Machine-learning estimates, not calculations

formula  functional  work of separation W_sep [J m-2]
hexagonal rhenium (10-10)/orthorhombic Ta3S2 (010) junction  ML-r2SCAN+rVV10  2.01